Estimates, from a fitted model

Columns: ML-estimated band gap [electron-volts]; ML-estimated volume per atom [Å³]; ML-estimated volume modulus [GPa]
MgSc3AlS7 (P63) | 2.62 19.9 78
CdRb2Ge3S8 | 3.03 27 22
BaGeNa2Te4 | 1.39 34 21
Tl2HgGe0.7Si0.3Te4 | 0.62 31 23
CdSc0.01Y0.99CuSe3 | 1.82 24 52
Cs0.02Rb0.98Ce2Ag3Te5 | 1.06 32 31
Cs1.96Na0.04AgBiBr6 | 2.13 36 24
Rh2NiO4 | 1.78 10.8 190
Ga1.7Sb0.3Te0.15 | 0.73 23 50
Ba0.01Ca1.99MnAg2Se2O2 | 1.46 17.4 68
Ru1.21Fe0.79LaO4Cl | 1.05 14.4 100
CrPSe4 | 0.99 23 29
K1.92Na0.08PdC2 | 2.59 24 33
LiGa0.9In0.1Te2 | 2.01 29 31
GaNaSe2 | 2.93 24 31
Al4SiSe4 | 2.39 24 44